Estimated by a model fitted to DFT

orthorhombic SrNbO3(100) with a cubic TaC(100) overlayer by ML-r²SCAN+rVV10 => separation work 2.27 J/m^2
Pnnm CrB4(100) on F-43m ZnS(110) by ML-r²SCAN+rVV10 (remark: this method failed a lab check: work of separation) => separation work 2.61 J/m^2
trigonal BaSb2O6(10-12) with a tetragonal ZnAl2Se4(001) overlayer by ML-r²SCAN+rVV10 => separation work 1.61 J/m^2
P6/mmm ZrB2(10-11) on Pnma PdGe(011) by ML-r²SCAN+rVV10 => separation work 2.39 J/m^2
cubic BaSnO3(100) with a tetragonal MgSb2O6(100) overlayer by ML-r²SCAN+rVV10 => separation work 1.09 J/m^2
P63/mmc NbSe2(0001) on R-3m PdCoO2(01-12) by ML-r²SCAN+rVV10 => separation work 0.91 J/m^2
cubic Pt(111) with a cubic Bi2Ru2O7(111) overlayer by ML-r²SCAN+rVV10 => separation work 2.09 J/m^2
cubic BP(100) with a cubic PbTe(110) overlayer by ML-r²SCAN+rVV10 => separation work 0.85 J/m^2
hexagonal Si3N4(10-10) with a cubic Ti3AlC(111) overlayer by ML-r²SCAN+rVV10 (remark: this method failed a lab check: work of separation) => separation work 3.51 J/m^2
P63/mmc AuSn(0001) on R3m ZrCl2(0001) by ML-r²SCAN+rVV10 (remark: this method failed a lab check: work of separation) => separation work 0.18 J/m^2
tetragonal Sr4P2O(001) with a cubic HfIr3(100) overlayer by ML-r²SCAN+rVV10 (remark: this method failed a lab check: work of separation) => separation work 2.1 J/m^2
orthorhombic Ru4Si3(001) with a cubic TaC(100) overlayer by ML-r²SCAN+rVV10 => separation work 3.06 J/m^2
tetragonal ZnGeP2(110) with a rhombohedral CuRhO2(01-12) overlayer by ML-r²SCAN+rVV10 => separation work 1.43 J/m^2
hexagonal SrPd5(0001) with a monoclinic TaTe2(20-1) overlayer by ML-r²SCAN+rVV10 => separation work 1.7 J/m^2
cubic Rb2S(111) with a rhombohedral Pt2Te3(0001) overlayer by ML-r²SCAN+rVV10 (remark: this method failed a lab check: work of separation) => separation work 0.26 J/m^2
hexagonal Ru(0001) with a cubic LuIr2(110) overlayer by ML-r²SCAN+rVV10 => separation work 4.36 J/m^2